Surrogate-model predictions

With surrogate r2SCAN+rVV10, we obtain for tetragonal TiH2(112) on top of cubic La2Zr2O7(110) (remark: this method failed a lab check: work of separation) a W_sep of 1.05 J m-2.